Surrogate-model predictions

With estimated r2SCAN+rVV10, we obtain for WS2(0001)/SrCaSi(001) a work of separation of 0.75 J/m².
With estimated r2SCAN+rVV10, we obtain for ZnSe(110)/ZnAl2S4(110) a work of separation of 0.47 J/m².
With estimated r2SCAN+rVV10, we obtain for WB2(10-12)/TbTe(100) a work of separation of 1.79 J/m².
Calculations on HoTl(110)/Ti3Ge(101) with estimated r2SCAN+rVV10 yield a work of separation of 2.6 J/m².
With estimated r2SCAN+rVV10, we obtain for MgB2(0001)/GaP(110) (remark: this method failed a lab check: work of separation) a work of separation of 2.23 J/m².
Calculations on VTc(110)/PdCoO2(01-12) with estimated r2SCAN+rVV10 yield a work of separation of 3.57 J/m².
With estimated r2SCAN+rVV10, we obtain for HfMo2(110)/Mo3B2(110) a work of separation of 5.84 J/m².
Calculations on ThRh3(111)/MgCu2(111) with estimated r2SCAN+rVV10 yield a work of separation of 3.58 J/m².
With estimated r2SCAN+rVV10, we obtain for ScB2(10-11)/RuSb2(010) (remark: this method failed a lab check: work of separation) a work of separation of 2.01 J/m².
With estimated r2SCAN+rVV10, we obtain for Ti2O3(11-20)/Nb(110) a work of separation of 2.9 J/m².
Calculations on Co2MnAl(100)/ErMg(110) with estimated r2SCAN+rVV10 yield a work of separation of 3.35 J/m².
With estimated r2SCAN+rVV10, we obtain for Zn(0001)/MgF2(101) (remark: this method failed a lab check: work of separation) a work of separation of 0.33 J/m².
Calculations on TiN(100)/Li(110) with estimated r2SCAN+rVV10 yield a work of separation of 1.48 J/m².
Calculations on K3Sb(0001)/MgH2(101) with estimated r2SCAN+rVV10 yield a work of separation of 0.31 J/m².
Calculations on AuSn4(110)/PrMg(110) with estimated r2SCAN+rVV10 yield a work of separation of 1.99 J/m².
Calculations on I4/mmm VNi3(101) on Pnma Pt2Ge3(001) with estimated r2SCAN+rVV10 yield a work of separation of 3.77 J/m².
With estimated r2SCAN+rVV10, we obtain for Cu(111)/Cs2HgO2(101) (remark: this method failed a lab check: work of separation) a work of separation of 0.35 J/m².
Calculations on P4/mcc NbTe4(100) on Pm-3n V3Si(100) with estimated r2SCAN+rVV10 yield a work of separation of 2.36 J/m².
With estimated r2SCAN+rVV10, we obtain for NbPd3(101)/RbLaSe2(10-14) (remark: this method failed a lab check: work of separation) a work of separation of 1.66 J/m².
Calculations on TiAl(101)/ZnSnF6(01-12) with estimated r2SCAN+rVV10 (remark: this method failed a lab check: work of separation) yield a work of separation of 2.84 J/m².
With estimated r2SCAN+rVV10, we obtain for R-3m Y2C(0001) on R-3c AlF3(0001) (remark: this method failed a lab check: work of separation) a work of separation of 1.77 J/m².
With estimated r2SCAN+rVV10, we obtain for Mo2N(101)/Cu3Ge(100) a work of separation of 3.86 J/m².
With estimated r2SCAN+rVV10, we obtain for hexagonal MoS2(0001)/WS2(0001) a work of separation of 0.38 J/m².
With estimated r2SCAN+rVV10, we obtain for Nb3B4(101)/TmAu(110) a work of separation of 3.21 J/m².
With estimated r2SCAN+rVV10, we obtain for Pmmn Cu3Al(001) on P4/nmm InBi(001) a work of separation of 1.2 J/m².
Calculations on PtSi(210) covered by TiAl(101) with estimated r2SCAN+rVV10 (remark: this method has passed no lab check, and failed one on pairs that react) yield a work of separation of 3.1 J/m².
Calculations on Mo2B(001)/SrTiO3(100) with estimated r2SCAN+rVV10 (remark: this method failed a lab check: work of separation) yield a work of separation of 3.3 J/m².
Calculations on Ni2Ge(100)/BaZnOS(011) with estimated r2SCAN+rVV10 (remark: this method failed a lab check: work of separation) yield a work of separation of 1.29 J/m².
Calculations on SrHg(111)/Pd2B(010) with estimated r2SCAN+rVV10 yield a work of separation of 2.26 J/m².
With estimated r2SCAN+rVV10, we obtain for Be(10-10)/RuGa2(010) (remark: this method failed a lab check: work of separation) a work of separation of 3.05 J/m².
Calculations on Ir3Si4(100)/Cu2GeTe3(010) with estimated r2SCAN+rVV10 yield a work of separation of 1.52 J/m².
Calculations on LaCuO3(11-20)/Pb2ZrTiO6(110) [perovskite (100)] with estimated r2SCAN+rVV10 (remark: this method failed a lab check: work of separation) yield a work of separation of 1.7 J/m².